Surrogate-model predictions

cubic iron rhodium (100) on a β-KBiS2(10-14) substrate
functional: ML-predicted r²SCAN+rVV10
remark: this method failed a lab check: work of separation
ideal work of separation: 2.7 J m-2

tetragonal tungsten disilicide (110) on a cubic ScPd3(100) substrate
functional: ML-predicted r²SCAN+rVV10
ideal work of separation: 3.9 J m-2

tetragonal iron platinum (001) on a cubic lutetium titanate (100) substrate
functional: ML-predicted r²SCAN+rVV10
remark: this method failed a lab check: work of separation
ideal work of separation: 1.7 J m-2

Pm-3m ScPt(110) on Pm-3n W(110)
functional: ML-predicted r²SCAN+rVV10
ideal work of separation: 3.7 J m-2

orthorhombic cobalt sulfarsenide (100) on a cubic gallium phosphide (100) substrate
functional: ML-predicted r²SCAN+rVV10
ideal work of separation: 1.3 J m-2

hexagonal YGa2(11-20) on a cubic PtAl(111) substrate
functional: ML-predicted r²SCAN+rVV10
ideal work of separation: 3.4 J m-2

orthorhombic FeAl6(001) on an orthorhombic barium zinc fluoride (010) substrate
functional: ML-predicted r²SCAN+rVV10
remark: this method failed a lab check: work of separation
ideal work of separation: 0.6 J m-2

cubic calcium selenide (100) on a rhombohedral KLaTe2(0001) substrate
functional: ML-predicted r²SCAN+rVV10
ideal work of separation: 0.2 J m-2

Pm-3m PaIr3(111) on Fddd Ag2SO4(001)
functional: ML-predicted r²SCAN+rVV10
remark: this method failed a lab check: work of separation
ideal work of separation: 2.2 J m-2

rhombohedral LaCuO3(11-20) on an orthorhombic calcium bromide (110) substrate
functional: ML-predicted r²SCAN+rVV10
remark: this method failed a lab check: work of separation
ideal work of separation: 0.7 J m-2

β′-NbRu(110) on a tetragonal titanium aluminide (101) substrate
functional: ML-predicted r²SCAN+rVV10
ideal work of separation: 4.2 J m-2

cubic Ni3Ge(100) on a tantalum nitride (10-10) (P-62m) substrate
functional: ML-predicted r²SCAN+rVV10
ideal work of separation: 4.9 J m-2

trigonal silicon ditelluride (0001) on a cubic lanthanum monotelluride (100) substrate
functional: ML-predicted r²SCAN+rVV10
ideal work of separation: 1.5 J m-2

rhombohedral CaMgC2O6(10-11) on a monoclinic niobium pentoxide (100) substrate
functional: ML-predicted r²SCAN+rVV10
ideal work of separation: 0.8 J m-2

cubic MgAu(110) on an orthorhombic antimony trisulfide (100) substrate
functional: ML-predicted r²SCAN+rVV10
remark: this method failed a lab check: work of separation
ideal work of separation: 0.7 J m-2

P6/mmm BaAg5(0001) on R-3m B13C2(01-12)
functional: ML-predicted r²SCAN+rVV10
ideal work of separation: 2.5 J m-2

tetragonal BaNb4O6(100) on a monoclinic CuAl(001) substrate
functional: ML-predicted r²SCAN+rVV10
ideal work of separation: 2.3 J m-2

tetragonal barium trisulfide (101) on a tetragonal cadmium diarsenide (100) substrate
functional: ML-predicted r²SCAN+rVV10
ideal work of separation: 0.8 J m-2

tetragonal tantalum tetratelluride (100) on a cubic potassium zinc fluoride (110) substrate
functional: ML-predicted r²SCAN+rVV10
remark: this method failed a lab check: work of separation
ideal work of separation: 0.3 J m-2

monoclinic zinc metasilicate (100) on a hexagonal beryllium oxide (10-10) substrate
functional: ML-predicted r²SCAN+rVV10
ideal work of separation: 1.2 J m-2

P213 PtAl(100) on R-3m Ti5Al2C3(0001)
functional: ML-predicted r²SCAN+rVV10
ideal work of separation: 4 J m-2

orthorhombic AuSn4(010) on a cubic boron arsenide (100) substrate
functional: ML-predicted r²SCAN+rVV10
remark: this method failed a lab check: work of separation
ideal work of separation: 1.7 J m-2

tetragonal tungsten disilicide (001) on an α-Ga(001) substrate
functional: ML-predicted r²SCAN+rVV10
ideal work of separation: 1.9 J m-2

Fm-3m LiBr(100) on R-3c LaAlO3(01-12)
functional: ML-predicted r²SCAN+rVV10
ideal work of separation: 0.8 J m-2